Rough figures, taken from calculations and perturbed at random

According to approximate HSE06, interstitial vanadium diffusion in wurtzite BeO (2+ charge state, unpaired electrons: 3) has a ΔE_m for migration in the (0 0 1) plane of 2.01 eV.
According to approximate r2SCAN, Al-vacancy-assisted migration of Al-site Zn in corundum Al2O3 (4- charge state) (remark: The guest and the vacancy have formal charges of one sign, so they may repel, and be kept together only by the definition) has a migration barrier E_m in the [1 2 -1] direction of 2.7 eV.